Values estimated by a neural network (not simulated directly):

- BeSO4·4H2O (space group I-4c2, #120): ML-DD-r²SCANH DD-r²SCANH E_g(min. direct) − E_g(fundamental) 0.076 eV